## amorphous Zr91Hf9 oxynitride with 8% N
ML-r²SCAN+rVV10 results
remark: a learned potential made the glass
volumetric mass density: 5.90 g/cm^3

## non-crystalline Si<sub>0.55</sub>Ba<sub>0.45</sub>O<sub>0.943</sub>N<sub>0.404</sub>
ML-DFT (r2SCAN) results
remark: a learned potential made the glass
estimated band gap E<sub>g</sub> including band-tail states: 2.84 eV